Estimates, from a fitted model

Columns: ML-estimated cell parameter a [ångströms]; ML-estimated Debye temperature [K]; ML-estimated bulk modulus B [GPa]
P42/mnm LiSrInF6: 5.72, 330, 52
SrNiN (#131): 3.67, 350, 95
V$_{2.43}$Co$_{0.57}$Si (#223): 6.5, 570, 198
Im-3 Ba3Fe4NdO12: 5.00, 460, 148
Ti$_9$As$_7$Ni (#174): 8.7, 420, 132
Im-3m Cr3Sb7: 9.4, 270, 82
Cs$_2$RbLuBr$_6$ (#225): 11.7, 120, 14.8
Ba$_{10}$Zn$_{12}$Eu (#217): 10.1, 160, 24.1
Tl$_2$PtBr$_4$ (#123): 7.4, 110, 14.3
BaCa$_2$P$_2$ (#139): 4.73, 290, 39.2
Zr$_{0.92}$Nb$_{0.08}$Ni$_2$Ge (#225): 6.7, 320, 157
Er$_2$Si$_5$Ru$_3$ (#128): 10.9, 390, 168
Ce$_4$CrSbTe$_9$ (#92): 9.8, 190, 46.6
I4/mmm Ba2Ca2P2O: 4.62, 290, 53
SmCuTeO (#129): 4.10, 240, 79
Ba$_4$MnGa$_6$Cu$_6$ (#229): 5.79, 230, 53